{"formula": "Ba2Pt4AgGa3", "sg": "P-4m2", "xc": "ML-r2SCAN", "plasma energy [eV]": 4.1}
{"formula": "InP–MgSe heterointerface, pseudomorphic on Zn0.625Cd0.375Se(001)", "xc": "ML-HSE06 with spin–orbit coupling", "remark": "this method failed a lab check", "conduction band discontinuity ΔEc (positive if higher in MgSe) [eV]": 0.7}
{"formula": "Al0.0625In0.9375As–AlSb heterointerface, pseudomorphic on InP(001)", "xc": "ML-HSE06 with spin–orbit coupling", "remark": "this method failed a lab check", "conduction band discontinuity ΔEc (positive if higher in AlSb) [eV]": 1.0}
{"formula": "AlSb0.6875As0.3125–ZnSe heterointerface, pseudomorphic on GaAs(110)", "xc": "ML-HSE06 with spin–orbit coupling", "remark": "this method failed a lab check", "valence band discontinuity ΔEv (positive if higher in AlAs0.3125Sb0.6875) [eV]": 1.6}
{"formula": "ZrNb3", "sg": "Fm-3m", "case": "(111) surface", "xc": "ML-r2SCAN", "vacuum work function [eV]": 3.5}
{"formula": "Na on AlGaN2(000-1)", "xc": "ML-r2SCAN with HSE06 band edges", "remark": "this method failed a lab check", "n-type barrier height [eV]": 3.1}
{"formula": "tetragonal Hg2GeSe4 (001)/cubic ScNiBi (100) heterojunction", "xc": "ML-r2SCAN+rVV10 with HSE06 band edges", "valence band discontinuity ΔEv (positive if higher in Hg2GeSe4) [eV]": -1.4}
{"formula": "Cu3Sn3Pd8Rh3", "sg": "No. 79", "xc": "ML-r2SCAN+D4", "bulk modulus K [GPa]": 183}
{"formula": "PbSn3Se4", "sg": "No. 221", "xc": "ML-r2SCAN+rVV10", "plasma energy [eV]": 1.1}
{"formula": "Mg3Cd4SeS2O4", "sg": "No. 1", "xc": "ML-r2SCAN+rVV10", "bulk modulus K [GPa]": 82}
{"formula": "Cs2BeH4", "sg": "No. 62", "case": "(0 0 1)-oriented surface", "xc": "ML-r2SCAN", "VBM depth below vacuum [eV]": 4.3}
{"formula": "CuInSeS", "sg": "No. 9", "case": "magnesium incorporated on the indium sublattice, in the growth that favours it most", "xc": "ML-r2SCAN with HSE06 band edges", "remark": "further charges may be stable", "formation energy ΔEf with the Fermi level at the center of the bandgap [eV]": 0.4}
{"formula": "Na2Be4AlF13", "sg": "No. 5", "xc": "ML-HSE06", "high-frequency dielectric constant ε∞": 1.9}
{"formula": "Hf2NbAl", "sg": "No. 225", "case": "(1 1 0)-oriented surface", "xc": "ML-RPBE", "*CO adsorption energy ΔE from RPBE [eV]": -2.5}
{"formula": "BaInCl", "sg": "R-3m", "xc": "ML-r2SCAN+rVV10", "predicted bandgap [eV]": 0.0}
{"formula": "cubic BaF2 (111) deposited on chalcopyrite CuBS2 (101)", "xc": "ML-r2SCAN+rVV10", "remark": "this method failed a lab check", "work of separation [J m-2]": 0.5}
{"formula": "CeRhAs", "sg": "No. 62", "xc": "ML-r2SCAN+D4", "shear modulus μ [GPa]": 44}
{"formula": "P42/mnm SnO2(110) on Fm-3m RbCl(100)", "xc": "ML-r2SCAN+rVV10 with HSE06 band edges", "valence band discontinuity ΔEv (positive if higher in SnO2) [eV]": 0.0}
{"formula": "Ba15Ti3Te2O30", "sg": "No. 79", "xc": "ML-HSE06", "high-frequency dielectric constant ε∞": 3.7}
{"formula": "Ce3Ga", "sg": "No. 221", "case": "(1 1 1)-oriented surface", "xc": "ML-r2SCAN", "surface energy γ [J m-2]": 1.0}
{"formula": "amorphous Ge39P23Te24Se14", "xc": "ML-r2SCAN with HSE06's shift", "remark": "a learned potential made the glass; this method failed a lab check", "predicted optical band gap Eg from the Tauc plot [eV]": 0.5}
{"formula": "Ga2GeS", "sg": "No. 122", "case": "(1 1 0)-oriented surface, from the bulk band edges", "xc": "ML-HSE06", "VBM depth below vacuum [eV]": 5.4}
{"formula": "BaTi0.5Hf0.5O3–SrZrO3 heterointerface, pseudomorphic on Ba0.5Pb0.5Hf0.5Ti0.5O3(001)", "xc": "an ML model of a dielectric-dependent hybrid with spin–orbit coupling", "remark": "this method failed a lab check", "valence band discontinuity ΔEv (positive if higher in BaHf0.5Ti0.5O3) [eV]": 0.5}
{"formula": "NH4BiAs4O12", "sg": "No. 15", "xc": "ML-r2SCAN and HSE06", "high-frequency dielectric constant ε∞": 3.2}
{"formula": "1:2 ordered perovskite Ba3MgNb2O9 (0001) deposited on orthorhombic NbB (010)", "xc": "ML-r2SCAN+rVV10", "remark": "this method failed a lab check", "work of separation [J m-2]": 2.0}
{"formula": "NiHf3S6", "sg": "No. 12", "xc": "ML-r2SCAN", "total (electronic + ionic) dielectric constant": 26}
{"formula": "NbFe3Al8", "sg": "P4/mmm", "case": "(110) surface", "xc": "ML-r2SCAN", "vacuum work function [eV]": 4.4}
{"formula": "Tl2SiTe2Se", "sg": "No. 14", "xc": "ML-r2SCAN+rVV10", "electron effective mass [m_e]": 0.5}
{"formula": "bilayer TaSe2Br2", "xc": "ML-r2SCAN+rVV10", "remark": "this method failed a lab check", "work of separation [J m-2]": 0.23}
{"formula": "In0.25Ga0.75As0.1875Sb0.8125/GaAs0.9375Sb0.0625 on GaAs(001)", "xc": "ML-HSE06 with spin–orbit coupling", "remark": "this method failed a lab check", "valence band discontinuity ΔEv (positive if higher in In0.25Ga0.75As0.1875Sb0.8125) [eV]": 1.0}
{"formula": "Cu3Au(111) on NaF(110) (rock salt structure)", "xc": "ML-r2SCAN+rVV10", "remark": "this method failed a lab check", "work of separation [J m-2]": 0.6}
{"formula": "Mg4AlNbO8", "sg": "P21/c", "case": "Al vacancy", "xc": "ML-r2SCAN with HSE06 band edges", "remark": "further charges may be stable", "(+/0) CTL above the VBM [eV]": 1.3}